Crystal	Theory	Interface energy [J/m²]
Pt3Zn/SiGe (001) stack	ML-DFT-r2SCAN	-1.29
Ti2N/Si (001) stack, with Sn segregation	ML-DFT-r2SCAN	1.19
NiBi2/SiGe (110) stack	ML-DFT-r2SCAN	0.36
TaRh3/AlSb (110) stack	ML-DFT-r2SCAN	0.29
Ga/Ga2AsP (110) stack	ML-DFT-r2SCAN	0.70
V2C/GaP (001) stack	ML-DFT-r2SCAN	1.18
ZrRu2/BAs (110) stack	ML-DFT-r2SCAN	0.63
VIr/α-Ga2O3 (0001) stack	ML-DFT-r2SCAN	1.22
LaSe/diamond (001) stack	ML-DFT-r2SCAN	4.22
TiNi/InAlAs2 (110) stack	ML-DFT-r2SCAN	0.33
TaB/Si (111) stack, with Se segregation	ML-DFT-r2SCAN	1.67
Cr3Si/c-BN (001) stack	ML-DFT-r2SCAN	4.44
Cr3Si on ZnTe(110)	ML-DFT-r2SCAN	2.27
Lu5Si3/6H-SiC (000-1) stack	ML-DFT-r2SCAN	1.68
HfSi/GaN (10-10) stack	ML-DFT-r2SCAN	0.95
Nb3In/GaP (110) stack	ML-DFT-r2SCAN	0.33
Ir/O-terminated diamond (001) stack	ML-DFT-r2SCAN	1.49
HfAl3/3C-SiC (001) stack	ML-DFT-r2SCAN	2.29
VPt3/CdS (0001) stack	ML-DFT-r2SCAN	1.04
Sr on ZnO(000-1)	ML-DFT-r2SCAN	-4.43
NbAu2/AlAs (110) stack	ML-DFT-r2SCAN	1.16
CoSi/InGaP2 (110) stack	ML-DFT-r2SCAN	1.70
Au3Cu on ZnO(000-1)	ML-DFT-r2SCAN	1.00
PdGe/Cd2SeTe (001) stack	ML-DFT-r2SCAN	0.78